Estimates for ideal, clean interfaces

formula; functional; remark; result
film of Os(0001) on Zr-terminated aluminium diboride-type ZrB2(0001); ML-estimated r2SCAN+rVV10; this method has passed no lab check, and failed one on pairs that react; work of interfacial separation per unit area 5.6 J/m2
tetragonal TiH2(101) on hexagonal Ta2AlC(0001); ML-estimated r2SCAN+rVV10; -; interface separation energy 4.5 J/m2